Estimates for ideal, clean interfaces

At the estimated r²SCAN+rVV10 level, a TiSi2(010) (Fddd)/Na(100) junction shows a work of separation of 1.21 J m-2.

According to estimated r²SCAN+rVV10, an AuZn(100)/trigonal SiO2(10-11) junction (remark: this method failed a lab check: work of separation) has a work of separation of 2.03 J m-2.